Estimates for ideal, clean interfaces

When CuRhO2(10-11) with a magnesium oxide (100) overlayer is calculated with ML-r2SCAN+rVV10, the work of separation W_sep is 1.06 J/m^2.
We ran ML-r2SCAN+rVV10 on Pm-3m NdCd(100) on I41/amd YSi2(103) and found that its work of separation W_sep is 2.26 J/m^2.
We ran ML-r2SCAN+rVV10 on C2/m Hf2Te(100) on P63/mmc Zr(10-11) and found that its work of separation W_sep is 2.61 J/m^2.
We ran ML-r2SCAN+rVV10 on copper dialuminide (101) with a tantalum carbide (100) overlayer and found that its work of separation W_sep is 1.86 J/m^2.
When hexagonal carbon(0001) with a LuRh2(100) overlayer is calculated with ML-r2SCAN+rVV10, the work of separation W_sep is 0.89 J/m^2.
When tungsten disulfide (0001) with a magnesium diboride (10-11) overlayer is calculated with ML-r2SCAN+rVV10 (remark: this method failed a lab check: work of separation), the work of separation W_sep is 0.57 J/m^2.
We ran ML-r2SCAN+rVV10 on hafnium tritelluride (001) with a tetragonal yttrium disilicide (001) overlayer and found that its work of separation W_sep is 0.57 J/m^2.
When I41/amd Sn(110) on P63/mmc Tl(0001) is calculated with ML-r2SCAN+rVV10, the work of separation W_sep is 1.03 J/m^2.
We ran ML-r2SCAN+rVV10 on P4/nmm HfSiS(001) on Pm-3m LuPd(100) and found that its work of separation W_sep is 2.35 J/m^2.
We ran ML-r2SCAN+rVV10 on CuAu(110) with an ErMg(111) overlayer and found that its work of separation W_sep is 3.09 J/m^2.
We ran ML-r2SCAN+rVV10 on cobalt aluminide (110)/titanium monoboride (210) (remark: this method has passed no lab check, and failed one on pairs that react) and found that its work of separation W_sep is 4.46 J/m^2.
We ran ML-r2SCAN+rVV10 on molybdenum phosphide (0001) with a CuAl(11-2) overlayer and found that its work of separation W_sep is 4.06 J/m^2.
We ran ML-r2SCAN+rVV10 on P63/mmc Ta4AlC3(0001) on I41md NbP(101) and found that its work of separation W_sep is 4.26 J/m^2.
When BiCuS2(001) with a titanium(0001) overlayer is calculated with ML-r2SCAN+rVV10 (remark: this method failed a lab check: work of separation), the work of separation W_sep is 3.59 J/m^2.
We ran ML-r2SCAN+rVV10 on Al3Sc(111) on CoSi2(110) (fluorite structure) (remark: this method has passed no lab check, and failed one on pairs that react) and found that its work of separation W_sep is 2.78 J/m^2.
When P4/mbm Ta3B2(110) on Pa-3 RuTe2(111) is calculated with ML-r2SCAN+rVV10 (remark: this method failed a lab check: work of separation), the work of separation W_sep is 3.12 J/m^2.
When ScPt(110) with a NbRh3(110) overlayer is calculated with ML-r2SCAN+rVV10, the work of separation W_sep is 3.96 J/m^2.
When hafnium(0001) with a nickel ditelluride (0001) overlayer is calculated with ML-r2SCAN+rVV10, the work of separation W_sep is 2.51 J/m^2.
When P63/mmc Re(0001) on F-43m BeTe(111)A is calculated with ML-r2SCAN+rVV10 (remark: this method failed a lab check: work of separation), the work of separation W_sep is 2.02 J/m^2.
We ran ML-r2SCAN+rVV10 on silver gallium selenide (101) with a SrTl(110) overlayer (remark: this method failed a lab check: work of separation) and found that its work of separation W_sep is 1.32 J/m^2.
We ran ML-r2SCAN+rVV10 on La2Pd2O5(100) with a zirconium(10-11) overlayer (remark: this method failed a lab check: work of separation) and found that its work of separation W_sep is 3.45 J/m^2.
When molybdenum(110) with a dimolybdenum carbide (111) overlayer is calculated with ML-r2SCAN+rVV10, the work of separation W_sep is 4.83 J/m^2.
When hexagonal cadmium selenide (10-10) with a ruthenium(0001) overlayer is calculated with ML-r2SCAN+rVV10 (remark: this method failed a lab check: work of separation), the work of separation W_sep is 1.81 J/m^2.
We ran ML-r2SCAN+rVV10 on tungsten mononitride (0001) with a nickel subsulfide (01-12) overlayer and found that its work of separation W_sep is 3.79 J/m^2.